Estimates, from a fitted model

# ML-estimated Debye temperature [kelvin]; ML-estimated volume per atom V₀ [Å³]; ML-estimated linear expansion coefficient [×10⁻⁶ K⁻¹]; ML-estimated room-temperature thermal conductivity [W/(m K)]
LaPt0.57Si1.43 = 345 21.4 11.1 12.9
Ca2InOsS6 = 268 21.3 12.2 1.29
Sr2W3As1.94P0.06O2 = 274 17.73 11.1 3.96
Mn5In4Bi5 = 152 24.9 19.0 5.7
Lu0.68Sc0.32MnSi = 366 17.01 12.2 3.53
YGe0.75Sn0.25Au = 282 21.1 13.3 1.96
Cr1.86Fe0.14GeC [P6_3/mmc] = 501 11.32 11.3 12.5
Sr5In4Bi5 = 147 33.5 18.5 4.27
Cu3Co2O6 = 415 9.94 8.3 7.2
In2H6Ru [Fm-3m] = 289 10.19 23.8 2.45
Ba0.58Sr0.42Pb3 = 128 32.2 21.6 10.6
RbLiAs4 = 192 27.3 25.9 0.98
TaAl2Sb = 298 19.82 7.5 20.8
BaAs3 [C2/m] = 209 27.7 13.4 1.14
Zr3Si3Ni2 = 493 15.67 9.4 19.4
Ba2CTe0.9W0.1O6 = 262 16.09 19.1 1.19